Output of a DFT surrogate for known or invented materials.

Crystal & Symmetry & Case & Functional & Remark & Result \\
\hline
CaLa4Zr8Cu2P15 & P2/m & (001) surface & ML-r²SCAN & - & r²SCAN adsorption energy of C 3.35 eV \\
S8Tl3Tm3Zr & R-3m & - & ML-r²SCAN & - & effective mass (holes) 0.39 m_0 \\
ordered YAu2In0.5Al1.5 & P-4m2 & - & ML-r²SCAN & - & free-carrier plasma frequency 5.43 eV \\
LiHf2O2N & P63/mmc & - & ML-r²SCAN & - & rigidity modulus 105 GPa \\
Ba3MoO6 (1 1 -3) & P21/c & - & ML-r²SCAN & - & IP 4.81 eV \\
melt-quenched amorphous AlSiLaOx (Al:Si:La = 51:42:7) & - & - & ML-r²SCAN & a learned potential made the glass & estimated band gap including tail states 4.27 eV \\
Pd(001) on Li2CO3(001) (zabuyelite structure) & - & - & ML-r2SCAN+rVV10 & this method failed a lab check & ideal work of separation 0.54 J/m^2 \\
YHfIr4 & Cmmm & (201) surface & ML-r²SCAN & - & WF 4.28 eV \\
K2Rb2HfNi2Br12 & Fm-3m & - & ML-r2SCAN+U+rVV10 & - & conduction-band effective mass 3.7 m_0 \\
Al2Hf2O9Pt & P2/c & - & ML-r2SCANh & - & formation energy per atom -2.91 eV/atom \\
monolayer TiS3 on Al(100) & - & - & ML-r2SCAN+rVV10 with HSE06 band edges & this method failed a lab check & Schottky barrier to the conduction band 0.10 eV \\
GeO11Sb2Sr4 (0001) & P3 & - & ML-r²SCAN & - & surface formation energy 0.76 J/m^2 \\
GdNb3O6 & R-3m & - & ML-r²SCAN & - & estimated bandgap energy 1.25 eV \\
Ba2CaMg9 (01-12) & R-3m & - & an ML model of the study of adsorption in HSE06+D4 (starting from r2SCAN's structures) & - & HSE06-D4 E_ad of H -0.62 eV \\
Fe6RbSn2 & P-62m & - & ML-GGA-PBEsol & - & room-temperature resistivity 30.6 uOhm cm \\
SrSnO3/CaZrO3 on PrScO3(001) & - & - & an ML model of a dielectric-dependent hybrid+SOC & this method failed a lab check & VBO (SrSnO3 relative to CaZrO3) -0.22 eV \\
melt-quenched amorphous SiAlTiOx (Si:Al:Ti = 60:32:8) & - & - & ML-r²SCAN & a learned potential made the glass & energy of formation -2.98 eV/atom \\
Sr3W on amorphous HfO2 & - & - & ML-r²SCAN & a learned potential made the glass; this method failed a lab check & effective work function (EWF) 3.25 eV \\
melt-quenched amorphous HfAlGaOx (Hf:Al:Ga = 39:33:28) & - & - & ML-r²SCAN & a learned potential made the glass & static k value 13.4 \\
Y2ScGa2 & P4/mbm & - & ML-r²SCAN & - & estimated bandgap energy 0.00 eV \\
In0.5Al0.1875Ga0.3125As/Al0.4375Ga0.5625As on Ge(001) & - & - & ML-HSE06+SOC & this method failed a lab check & CBO (Al0.4375Ga0.5625As relative to In0.5Al0.1875Ga0.3125As) 0.56 eV \\
MgBiSb & Pnma & - & ML-r2SCAN+rVV10 & - & estimated bandgap energy 0.00 eV \\
Mo(110)/zircon-structured HfSiO4(100) interface & - & - & ML-r2SCAN+rVV10 with HSE06 band edges & - & Schottky barrier to the conduction band 2.50 eV \\
HgNi4 (2 2 1) & P-1 & - & ML-RPBE & - & WF 4.40 eV \\